ML-HSE06 predicts that N on In's site in Cs5InTe4 [Cm] (remark: further charges may be stable) has a transition level ε(0/1-) measured from the VBM of 1.91 eV.

ML-r2SCAN predicts that RbTaWO6 [P-3] has a static dielectric constant κ of 15.0.

ML-HSE06 with spin-orbit coupling where it matters, averaged at 300 K, over all directions gives MgSiAs2 [I-42d, #122] a direction-averaged hole mass from HSE06 of 0.39 mₑ.

ML-r2SCAN gives SmGeO2N [P21, #4] (remark: 4f levels left out) an estimated band-gap energy of 3.71 eV.